Approximate values from a learned model for materials that may not exist (not simulated directly)

According to ML-r2SCAN+rVV10, monoclinic Cs1 Ge1 S3 Sc1 (P21/m, #11) has a distance to the next conduction band of 0.57 eV.
At the ML-r2SCAN+rVV10 level, orthorhombic Br1 Cl2 O1 Rb5 (Immm, #71) shows a distance to the next conduction band of 1.55 eV.
At the ML-r2SCAN meta-GGA level, tetragonal Cd1 In4 Mg1 S8 (P-4, #81) shows a distance to the next conduction band of 1.20 eV.
According to ML-r2SCAN meta-GGA, In2S5 (P21/c) has a distance to the next conduction band of 0.21 eV.
According to ML-r2SCAN meta-GGA, triclinic Cr2 Na2 O7 (P-1, #2) has a distance to the next conduction band of 0.00 eV.
At the ML-r2SCAN meta-GGA level, monoclinic Ca4 S1 Se4 Sn1 (C2/m, #12) shows a distance to the next conduction band of 0.45 eV.
At the ML-r2SCAN+rVV10 level, orthorhombic Li1 O6 Pr1 S2 (Pca21, #29) shows a distance to the next conduction band of 0.01 eV.
According to ML-r2SCAN+rVV10, orthorhombic C6HF3N4 (P212121, #19) has a distance to the next conduction band of 0.00 eV.
According to ML-r2SCAN meta-GGA, monoclinic Ac1 Cl1 Cr1 O4 (C2/m, #12) has a distance to the next conduction band of 0.10 eV.
According to ML-r2SCAN+rVV10, monoclinic Ba5 Sr1 Te6 (C2/m, #12) has a distance to the next conduction band of 0.47 eV.
According to ML-r2SCAN+U+rVV10, monoclinic Ca1 F8 Ti1 V2 (P2/m, #10) has a distance to the next conduction band of 0.25 eV.
At the ML-r2SCAN meta-GGA level, Mg3P6O6N8 (P-3) shows a distance to the next conduction band of 0.60 eV.
At the ML-r2SCAN+rVV10 level, SrCaZnAsP (Cmc21) shows a distance to the next conduction band of 0.95 eV.
According to ML-r2SCAN+rVV10, P2N7H12Br (Cc) has a distance to the next conduction band of 0.79 eV.
At the ML-r2SCAN+rVV10 level, monoclinic B2 O6 U1 (C2/c, #15) shows a distance to the next conduction band of 0.01 eV.
At the ML-r2SCAN+rVV10 level, monoclinic Cl2 F1 Ga1 Pb1 (P21/m, #11) shows a distance to the next conduction band of 0.33 eV.
At the ML-r2SCAN+rVV10 level, orthorhombic Ga2 Se7 Te1 Zr3 (Pmc21, #26) shows a distance to the next conduction band of 0.00 eV.
According to ML-r2SCAN+rVV10, CsKYb2Bi2 (P4mm) has a distance to the next conduction band of 0.32 eV.
At the ML-r2SCAN meta-GGA level, orthorhombic Cs1 O6 Sb1 W1 (Ima2, #46) shows a distance to the next conduction band of 0.46 eV.
According to ML-r2SCAN meta-GGA, monoclinic Cl2 O16 Rb4 U5 (P21/c, #14) has a distance to the next conduction band of 0.00 eV.
According to ML-r2SCAN+rVV10, triclinic C16H22I2O4S (P1, #1) has a distance to the next conduction band of 0.22 eV.
According to ML-r2SCAN+rVV10, tetragonal Cs4 Se5 U1 (I4, #79) has a distance to the next conduction band of 0.11 eV.
According to ML-r2SCAN meta-GGA, monoclinic La1 Li1 O2 (P21/c, #14) has a distance to the next conduction band of 0.12 eV.
According to ML-r2SCAN meta-GGA, Cd2Bi2PdO7 (Imma) has a distance to the next conduction band of 0.37 eV.